ML-r²SCAN gives BaMg$_3$(GeO$_3$)$_4$ (R32) a B$_0$ of 142 GPa.
ML-r²SCAN gives Rb$_4$RhO$_5$ (I4) a B$_0$ of 31.0 GPa.